Crystal  Space group  Functional  ν
Ta8V3Fe4Ir9  P-31m  ML-r2SCAN meta-GGA  0.316